Estimates for ideal, clean interfaces

{"formula": "Pm-3n Nb3Te(100) on P21/m ZrSe3(001)", "xc": "surrogate r2SCAN+rVV10", "remark": "this method failed a lab check: work of separation", "interface separation energy [J/m2]": 2.2}
{"formula": "tetragonal WB(112)/FeB-type ZrGe(010)", "xc": "surrogate r2SCAN+rVV10", "interface separation energy [J/m2]": 3.2}
{"formula": "cubic Ti2C(100)/cubic CsCl(100)", "xc": "surrogate r2SCAN+rVV10", "remark": "this method failed a lab check: work of separation", "interface separation energy [J/m2]": 0.9}
{"formula": "TaN(10-10) [P-62m]/tetragonal InGaP2(100) [zincblende (110)]", "xc": "surrogate r2SCAN+rVV10", "remark": "this method failed a lab check: work of separation", "interface separation energy [J/m2]": 2.1}
{"formula": "hexagonal Hf(10-11)/hexagonal C(0001)", "xc": "surrogate r2SCAN+rVV10", "interface separation energy [J/m2]": 1.2}
{"formula": "ferroelectric orthorhombic ZrO2(100)/antiperovskite K3AuO(100)", "xc": "surrogate r2SCAN+rVV10", "interface separation energy [J/m2]": 0.8}
{"formula": "tetragonal MgF2(100)/β-BeO2H2(001)", "xc": "surrogate r2SCAN+rVV10", "interface separation energy [J/m2]": 1.1}
{"formula": "tetragonal TmOI(001)/kesterite Cu2ZnSnS4(100)", "xc": "surrogate r2SCAN+rVV10", "interface separation energy [J/m2]": 0.2}
{"formula": "orthorhombic Zr3AlN(001)/cubic ScSb(100)", "xc": "surrogate r2SCAN+rVV10", "interface separation energy [J/m2]": 2.1}
{"formula": "cubic YNiBi(110)/rhombohedral CsICl2(01-12)", "xc": "surrogate r2SCAN+rVV10", "interface separation energy [J/m2]": 1.6}
{"formula": "η′-Cu6Sn5(100)/cubic Pd3Sn(100)", "xc": "surrogate r2SCAN+rVV10", "interface separation energy [J/m2]": 3}
{"formula": "hexagonal Ru(0001)/monoclinic Sc2Si2O7(010)", "xc": "surrogate r2SCAN+rVV10", "remark": "this method failed a lab check: work of separation", "interface separation energy [J/m2]": 1.1}
{"formula": "zircon-type TbVO4(110)/orthorhombic CaH2(001)", "xc": "surrogate r2SCAN+rVV10", "interface separation energy [J/m2]": 1}
{"formula": "cubic NbC(100)/cubic NiAl(110)", "xc": "surrogate r2SCAN+rVV10", "interface separation energy [J/m2]": 2}
{"formula": "cubic ScB12(111)/rhombohedral LaAlO3(0001)", "xc": "surrogate r2SCAN+rVV10", "remark": "this method failed a lab check: work of separation", "interface separation energy [J/m2]": 1.7}
{"formula": "orthorhombic SrZrO3(010)/cubic C(100)", "xc": "surrogate r2SCAN+rVV10", "interface separation energy [J/m2]": 2.8}
{"formula": "fcc Ag(110)/MAX-phase Ti2GaN(10-11)", "xc": "surrogate r2SCAN+rVV10", "interface separation energy [J/m2]": 1.9}
{"formula": "Pnnm RuSb2(110) on R-3m RbTbSe2(10-14)", "xc": "surrogate r2SCAN+rVV10", "interface separation energy [J/m2]": 0.4}
{"formula": "BaO(110)–Be(0001) interface", "xc": "surrogate r2SCAN+rVV10", "remark": "this method failed a lab check: a work of adhesion's change between two substrates", "work of interfacial separation per unit area [J/m2]": 0.7}
{"formula": "rhombohedral PtTe(0001)/cubic DyH2(111)", "xc": "surrogate r2SCAN+rVV10", "interface separation energy [J/m2]": 1.3}
{"formula": "TiO2(110) [P42/mnm]/cubic Xe(100)", "xc": "surrogate r2SCAN+rVV10", "interface separation energy [J/m2]": 0.1}
{"formula": "P6/mmm ThNi2(0001) on P63/mmc NiAs(10-11)", "xc": "surrogate r2SCAN+rVV10", "interface separation energy [J/m2]": 3.4}
{"formula": "I4/m Ti5Se4(110) on P41212 Ti5Si4(001)", "xc": "surrogate r2SCAN+rVV10", "interface separation energy [J/m2]": 2.3}
{"formula": "orthorhombic SrNbO3(010)/bcc Li(110)", "xc": "surrogate r2SCAN+rVV10", "interface separation energy [J/m2]": 1.2}